Learned estimates of DFT results for known or invented materials (not first-principles results).

When Ta3W (space group Immm, no. 71) is calculated with ML-DFT-r2SCAN, the phonon-limited resistivity at 300 K is 11.5 μΩ cm.

When GdGa2Co6Ni42B12C (space group C2) is calculated with ML-DFT-PBEsol, the phonon-limited resistivity at 300 K is 37.0 μΩ cm.